Calculated results with some random noise added

Al2O3 (C2/m), In on the Al site paired with a Al vacancy, q = -3, θ-phase by approximate HSE06 -> migration energy (along [0 1 0]) 3.07 eV
GeO2 (P42/mnm), As interstitial in the +5 charge state, rutile by approximate r2SCAN -> kinetic barrier to long-range diffusion (along [1 0 0]) 1.88 eV
BN, O(N) diffusing via V(N), q = +2, zinc-blende by approximate r2SCAN (remark: The guest and the vacancy have formal charges of one sign, so they may repel, and be kept together only by the definition) -> diffusion barrier (in all three dimensions) 7.1 eV
zinc-blende CdTe, diffusing H interstitials, q = -1 by approximate HSE06 -> migration enthalpy (in all three dimensions) 0.53 eV